Estimates for ideal, clean interfaces

Q: What does ML-r2SCAN+rVV10 give for R-3m Y2C(0001) on P63mc ZnO(0001)A (remark: this method failed a lab check: work of separation)?
A: The W_sep is 4.3 J/m2.